{"formula": "monoclinic Ag-Pd-Ga compound Ag₃PdGa₄", "sg": "#6", "xc": "ML-DFT-r2SCAN", "resistivity ρ at 300 K [μΩ-cm]": 14.4}
{"formula": "Zr4CoBi2", "sg": "I4/mcm", "case": "Bi and Zr on each other's sites, charge: 0", "xc": "ML-DFT-r2SCAN", "ΔE for site exchange of a nearby atom pair [eV]": 3.29}
{"formula": "a-Ge–Si–Se (13 at.% Ge, 20 at.% Si and 67 at.% Se)", "xc": "ML-r2SCAN with HSE06's shift", "remark": "a learned potential made the glass; this method failed a lab check", "estimated Tauc optical gap [eV]": 1.89}
{"formula": "orthorhombic copper iron oxide (Cu₃FeO₃)", "sg": "#29", "case": "(110) slab", "xc": "ML-r2SCAN+U", "E_vac − E_VBM [eV]": 5.21}
{"formula": "Li2ZnSiC2", "sg": "Pmn21", "xc": "ML-DFT-HSE06", "estimated Eg [eV]": 1.72}
{"formula": "trigonal calcium tantalum oxide (Ca₄Ta₂O₉)", "sg": "#165", "xc": "ML-DFT-HSE06", "static relative permittivity": 12.9}
{"formula": "interface of MgS₀.₈₁₂₅Se₀.₁₈₇₅ with germanium, (001) orientation, at the in-plane lattice constant of Si", "xc": "ML-HSE06 with spin–orbit coupling", "remark": "this method failed a lab check", "valence band offset (MgS₀.₈₁₂₅Se₀.₁₈₇₅ relative to Ge) [eV]": -2.47}
{"formula": "tetragonal Ir₉Mo₂NiRuZr₈", "sg": "#139", "xc": "ML-DFT-r2SCAN", "ΔHf [eV/atom]": -0.75}
{"formula": "In0.75Ga0.25As0.8125P0.1875/InP on In0.875Al0.125P(001)", "xc": "ML-HSE06 with spin–orbit coupling", "remark": "this method failed a lab check", "valence band offset (In₀.₇₅Ga₀.₂₅As₀.₈₁₂₅P₀.₁₈₇₅ relative to InP) [eV]": 0.44}
{"formula": "silver(110)/single-layer α-In₂Se₃ (tetrahedral indium down) junction", "xc": "ML-r2SCAN+rVV10 with HSE06 band edges", "remark": "this method failed a lab check", "Schottky barrier Φn [eV]": 0.11}
{"formula": "monoclinic potassium yttrium iridium telluride (K₃YIr₂Te₆)", "sg": "#12", "xc": "ML-DFT-HSE06", "estimated Eg [eV]": 1.60}
{"formula": "monoclinic zirconium iridium germanide (Zr₂Ir₂Ge)", "sg": "#15", "xc": "ML-DFT-r2SCAN", "ΔHf [eV/atom]": -0.88}
{"formula": "Td-MoTe₂/single-layer bismuth telluride junction", "xc": "ML-r2SCAN+rVV10", "unrelaxed work of adhesion [J/m2]": 0.25}
{"formula": "Fm-3m ThSe(100) on Fm-3m HoTe(100)", "xc": "ML-r2SCAN+rVV10", "remark": "this method failed a lab check", "W_sep [J/m2]": 0.97}
{"formula": "rhombohedral BaCoO₈Se₂", "sg": "#148", "xc": "ML-r2SCAN+U", "remark": "without LO-TO splitting", "highest-frequency Γ mode without LO–TO splitting [cm⁻¹]": 891}
{"formula": "orthorhombic As₁₁In₅S₁₃", "sg": "#25", "case": "(112) slab, from the bulk band edges", "xc": "ML-DFT-HSE06", "E_vac − E_VBM [eV]": 5.63}
{"formula": "a-TaGeOx (Ta:Ge = 69:31)", "xc": "ML-DFT-r2SCAN", "remark": "a learned potential made the glass", "low-frequency dielectric constant": 13.9}
{"formula": "triclinic CsF₂FrHg₂I₄", "sg": "#2", "xc": "ML-r2SCAN+rVV10", "remark": "without LO-TO splitting", "highest-frequency Γ mode without LO–TO splitting [cm⁻¹]": 384}
{"formula": "a-Zr-Hf-Al-O-N (cation ratio Zr:Hf:Al = 83:10:7, N/(N+O) = 0.4)", "xc": "ML-r2SCAN+rVV10", "remark": "a learned potential made the glass", "formation energy relative to the pure elements [eV/atom]": -2.80}
{"formula": "Cr2SbTe2", "sg": "P63/mmc", "case": "Cr migration by the interstitial mechanism, path: the easiest", "xc": "ML-r2SCAN+rVV10 on a learned potential's paths", "diffusion barrier [eV]": 0.87}
{"formula": "monoclinic F₂NaO₂P", "sg": "#15", "xc": "ML-DFT-r2SCAN", "conduction-band effective mass [m_0]": 0.60}
{"formula": "Sn(100) on ZrO2(−111) (baddeleyite structure)", "xc": "ML-r2SCAN+rVV10 with HSE06 band edges", "Schottky barrier Φn [eV]": 1.33}
{"formula": "a-SiBaAlOx (Si:Ba:Al = 52:29:19)", "xc": "an ML model of a learned potential", "mass per unit volume [g/cm3]": 3.35}
{"formula": "Pm-3m Sr₃SnO(110)/F-43m aluminum arsenide (110) interface", "xc": "ML-r2SCAN+rVV10 with HSE06 band edges", "remark": "this method failed a lab check", "Schottky barrier Φn [eV]": 0.59}